Q: What does ML-r2SCAN, quasi-harmonic to first order give for ordered InSb0.5P0.5 (I-42d, No. 122)?
A: The mean linear thermal expansion coefficient at 300 K from r2SCAN is 6 ppm/K.

Q: What does ML-r2SCAN give for SrRu4Sb12 (Im-3)?
A: The average linear thermal expansivity at T = 300 K is 9 ppm/K.

Q: What does ML-r2SCAN, quasi-harmonic to first order give for CaCO3 (R3m, No. 160)?
A: The mean linear thermal expansion coefficient at 300 K from r2SCAN is 12 ppm/K.

Task: estimate the ML-r2SCAN result for Ti7VC8 (Fm-3m, No. 225).
Answer: average linear thermal expansivity at T = 300 K 6 ppm/K